Estimated by a model fitted to DFT

cubic TaN (100) on a Zn3Mo2O9 (101) substrate
functional: estimated r2SCAN+rVV10
remark: this method failed a lab check: work of separation
interfacial work of separation: 1.48 J m⁻²

ZrTe (11-20) on a LiTaO3 (11-20) substrate
functional: estimated r2SCAN+rVV10
remark: this method failed a lab check: work of separation
interfacial work of separation: 1.32 J m⁻²